# Neural-network predictions for possibly hypothetical materials

Compound, Symmetry, System, Functional, Remark, Result
CaK2P4O12, I-4, -, ML-DFT-r2SCAN, -, effective mass (holes) 16.7 m0
BiAlNbLiO6, P2_1, "vacancy on the Al sublattice (VAl), defect formation energy minimized over growth conditions", ML-r²SCAN with HSE06 band edges, further charges may be stable, formation energy ΔE_f with the Fermi level at the center of the bandgap 1.07 eV
KC2N2I, C2/m, N antisite on the C site (NC), ML-r²SCAN with HSE06 band edges, further charges may be stable, (1-/0) CTL above the VBM 2.51 eV
Sn6Sc10N (11-21) surface, P-31m, -, ML-DFT-r2SCAN, -, workfunction 3.76 eV